Surrogate-model predictions

ML-r2SCAN+rVV10 predicts that ZrIr₃(100) on a CsH(100) substrate (remark: this method failed a lab check: work of separation) has an interface separation energy of 1.81 J/m^2.
ML-r2SCAN+rVV10 gives V₂GaC(0001) on an YRh₂(111) substrate an interface separation energy of 3.55 J/m^2.
ML-r2SCAN+rVV10 predicts that I4/mcm Ta2B(001) on Aem2 Bi2TeO5(100) (remark: this method failed a lab check: work of separation) has an interface separation energy of 2.67 J/m^2.
ML-r2SCAN+rVV10 predicts that R-3m Bi(0001) on Pm-3m Ti3AlN(110) has an interface separation energy of 2.58 J/m^2.
ML-r2SCAN+rVV10 predicts that TiB₂(0001) on an Ag(111) substrate has an interface separation energy of 3.72 J/m^2.
ML-r2SCAN+rVV10 gives Zr₂InN(0001) on an YTaO₄(001) substrate (remark: this method failed a lab check: work of separation) an interface separation energy of 2.23 J/m^2.
ML-r2SCAN+rVV10 predicts that Zr₃AlN(021) on an AgGaSe₂(101) substrate (remark: this method failed a lab check: work of separation) has an interface separation energy of 2.32 J/m^2.
ML-r2SCAN+rVV10 predicts that P2/c MgWO4(110) on Fm-3m Na2Te(110) has an interface separation energy of 0.99 J/m^2.
ML-r2SCAN+rVV10 predicts that GaBO₃(101̄1) on a BaNiO₃(112̄0) substrate has an interface separation energy of 1.12 J/m^2.
ML-r2SCAN+rVV10 gives NbB₂(0001) on a Cu₃Au(111) substrate an interface separation energy of 3.98 J/m^2.
ML-r2SCAN+rVV10 predicts that VB(111) on a PaIr₃(110) substrate has an interface separation energy of 4.96 J/m^2.
ML-r2SCAN+rVV10 gives Dy(0001) on a KSmS₂(101̄4) substrate (remark: this method failed a lab check: work of separation) an interface separation energy of 1.24 J/m^2.